Estimates from a network trained on simulations for materials that may not exist:

Q: What does ML-DFT (r2SCAN) give for Ta5W17GeSb (I4/mmm)?
A: The imaginary part of the interband dielectric function at 1 eV is 41.8.

Task: estimate the ML-DFT (r2SCAN) result for FeGa5Sb (P4/mmm).
Answer: largest spin magnetic moment in an atom-centered sphere 2.10 Bohr magnetons

Q: What does ML-DFT (r2SCAN) give for Ta3RuPt2 (Pmma)?
A: The real part of the relative permittivity at 633 nm is -0.3.

Task: estimate the ML-DFT (r2SCAN) result for Ca3Mg7Rh4 (C2/m).
Answer: imaginary part of the interband dielectric function at 2 eV 16.0

Q: What does ML-DFT (r2SCAN) give for La2Rh3AuSn4 (P-4m2)?
A: The cohesive energy of the solid is 4.81 eV atom⁻¹.

Q: What does ML-DFT (r2SCAN) give for Sr4CaAu3O12 (Cmmm)?
A: The solar energy absorption of an opaque layer is 80.3 %.

Task: estimate the ML-DFT (r2SCAN) result for SrBe8V8Si3Ni4 (R3m).
Answer: minimum Drude plasma frequency over polarization directions 1.03 eV

Task: estimate the ML-r2SCAN+U result for Mg2YMnO5 (P-42m).
Answer: max. atomic moment 3.35 Bohr magnetons

Task: estimate the ML-DFT (r2SCAN) result for GdTiTaO6 (I41md).
Answer: spin-orbit-corrected cohesive energy E_coh 7.11 eV atom⁻¹

Task: estimate the ML-r2SCAN+rVV10 result for Ga2AlSe3 (P-31m).
Answer: effective hole mass parallel to the ab plane 1.76 m_0

Q: What does ML-DFT (r2SCAN) give for Ti2MnRh9 (P4/mmm)?
A: The stiffness coefficient c11 is 360 GPa.

Task: estimate the ML-DFT (r2SCAN) result for Co3Ni (Pmma).
Answer: μ_0M_s 1.709 T

Q: What does ML-DFT (r2SCAN) give for Cs2CuP8Pd3 (I4/mmm)?
A: The imaginary part of the interband dielectric function at 1 eV is 8.8.

Q: What does ML-r2SCAN+rVV10 with HSE06 band edges give for the SrZrO3(110) (Pm-3m)/Ca3BiN(110) (Pm-3m) heterointerface?
A: The CBO (SrZrO3 − Ca3BiN) is -0.44 eV.

Task: estimate the ML-r2SCAN+rVV10 result for Ba2CaBr6 (P21/c).
Answer: valence-band separation Ev1 − Ev2 0.000 eV

Task: estimate the ML-hybrid DFT (HSE06) result for Li2Pd3Se4 (Fmmm).
Answer: electronic polarizability 31.5 Å³ per formula unit

Task: estimate the ML-DFT (r2SCAN) result for Ac2Ir6Cu (Fm-3m).
Answer: intensity reflection coefficient at 650 nm 65.4 %

Task: estimate the ML-r2SCAN+U result for Sr3ScMn2W2O12 (P1).
Answer: F_vib including zero-point energy at 1000 K -254 meV per atom

Task: estimate the ML-r2SCAN+rVV10 shifted to the HSE06 gap result for Cs3Sb2Te2Se3 (Cmm2).
Answer: direct absorption onset at α = 10 μm⁻¹ 1.56 eV

Q: What does ML-r2SCAN+U and HSE06 give for TlYNi2O7 (Imma)?
A: The refr. index is 2.89.

Q: What does ML-r2SCAN+rVV10 give for MgBi2S4 (R-3m) (at 300 K)?
A: The CV/V is 1.62 MJ/(m³ K).

Task: estimate the ML-DFT (r2SCAN) result for the (0001) surface plane of Mg4Ta2WO12 (R-3).
Answer: ESS − EV (filled surface states) 0.215 eV

Task: estimate the ML-r2SCAN+U+rVV10 result for the (001) surface of RbPbTiCl6 (P1).
Answer: predicted band gap at the surface 1.23 eV

Task: estimate the ML-DFT (r2SCAN) result for V6Al7 (P4/mbm).
Answer: volume scaling exponent of the magnetic moment 4.10